# Predictions of a model fitted to DFT for possibly hypothetical materials (not calculations)

Crystal; Symmetry; Theory; Remark; Result
UC5O6N2H2; P2/c; ML-HSE06 hybrid DFT; -; estimated band-gap energy 3.69 eV
bilayer GaSnTe; -; ML-r²SCAN+rVV10; this method failed a lab check; work of separation 0.243 J m-2
trigonal O8 P2 Rb3 Sc1; P-3m1; ML-r2SCAN meta-GGA; without LO-TO splitting; highest phonon wavenumber at q = 0 (without LO–TO splitting) 1143 cm⁻¹
BiSc7In24S48; R3; ML-r2SCAN meta-GGA; -; E_f -1.04 eV atom⁻¹